Neural-network predictions for real and hypothetical materials:

Task: estimate the ML-r2SCAN+rVV10 result for monoclinic C10H8PbO11Zn (space group P2/c, No. 13).
Answer: effective mass of electrons 3.8 m_e

Q: What does ML-r²SCAN give for Cd5TeSe4 (space group P3m1)?
A: The clamped-ion permittivity ε_∞ computed with the r2SCAN functional is 6.75.

Task: estimate the ML-r²SCAN result for V at infinite dilution in hexagonal Ru (space group P6_3/mmc, No. 194).
Answer: enthalpy of solution from the pure element -0.66 eV

Task: estimate the ML-r2SCAN+rVV10 with HSE06 band edges result for a TiSi2(010) (Cmcm)/GeTe(11-20) (R3m) Schottky contact (remark: this method failed a lab check).
Answer: n-SBH 0.55 eV

Q: What does ML-r²SCAN give for amorphous Ta58Ir42 oxide (remark: a learned potential made the glass)?
A: The formation energy per atom (ΔE_f) is -2.34 eV per atom.

Q: What does ML-r2SCAN+rVV10 with HSE06 band edges give for the point defect F_Se in Er2MgSe4 spinel (in the growth limit that most favours this defect) (remark: further charges may be stable)?
A: The formation energy with the Fermi level at midgap is 0.44 eV.

Task: estimate the ML model of a dielectric-dependent hybrid + spin-orbit coupling result for PbZr0.75Ti0.25O3/Ba0.5Sr0.5TiO3 on Sr0.5Pb0.5Hf0.75Ti0.25O3(001) (remark: this method failed a lab check).
Answer: ΔE_v (PbZr0.75Ti0.25O3 relative to Ba0.5Sr0.5TiO3) 0.52 eV

Q: What does ML-HSE06 + spin-orbit coupling give for Hg0.5625Zn0.4375S/InAs, pseudomorphic on Hg0.0625Mg0.9375S(110) (remark: this method failed a lab check)?
A: The ΔE_c (InAs relative to Hg0.5625Zn0.4375S) is 0.21 eV.